At the ML-r2SCAN level, Ac2TiN2Se2 [Pmn2_1, #31] shows an estimated spin-orbit-corrected direct band-gap energy of 1.64 eV. At the ML-r2SCAN level, the point defect v_Ga[0] in Cd2Ga [Fd-3m, #227] (Ga-rich) shows a defect formation energy without geometry optimisation of 0.53 eV.